Machine-learning estimates for real and hypothetical materials:

| Crystal | Functional | Remark | Density [g/cc] |
|---|---|---|---|
| amorphous HfO₂-SiO₂-Al₂O₃-Lu₂O₃ (molar ratio 66.3:23.2:5.5:5) | ML-r²SCAN+rVV10 | a learned potential made the glass | 7.4 |
| Zr₅₈Cr₂₃As₁₉ glass | ML-DFT (r2SCAN) | a learned potential made the glass | 6.5 |
| amorphous Al₂O₃-Bi₂O₃-SiO₂ (molar ratio 33.9:31.4:34.7) | ML-r²SCAN+rVV10 | a learned potential made the glass | 5.5 |
| amorphous Te₀.₄₇Si₀.₃₁La₀.₂₂O₁.₀₉N₀.₅₄ | ML-r²SCAN+rVV10 | a learned potential made the glass | 5.1 |
| amorphous S₇₆Sb₁₆P₈ | ML-r²SCAN+rVV10 | a learned potential made the glass | 2.9 |
| amorphous Ge17Te21S22As40 | ML-r²SCAN+rVV10 | a learned potential made the glass | 4.4 |
| amorphous B₂O₃-SiO₂-La₂O₃ (molar ratio 38.7:54:7.3) | ML-r²SCAN+rVV10 | a learned potential made the glass | 2.6 |
| amorphous P₂O₅-B₂O₃-SiO₂ (molar ratio 49.5:44.7:5.8) | ML-r²SCAN+rVV10 | a learned potential made the glass | 2.3 |